{"formula": "amorphous As66Sc34 oxynitride with 35% N", "xc": "ML-r2SCAN meta-GGA", "remark": "a learned potential made the glass", "energy of formation (E_form) [eV/atom]": -1.85}
{"formula": "amorphous Si84Al16 oxide", "xc": "ML-r2SCAN meta-GGA", "remark": "a learned potential made the glass", "energy of formation (E_form) [eV/atom]": -2.93}
{"formula": "amorphous Ta51As37Y12 oxynitride with 12% N", "xc": "ML-r2SCAN meta-GGA", "remark": "a learned potential made the glass", "energy of formation (E_form) [eV/atom]": -2.47}
{"formula": "amorphous Ga12Ge10Te78", "xc": "ML-r²SCAN+D3", "remark": "a learned potential made the glass", "energy of formation (E_form) [eV/atom]": -0.02}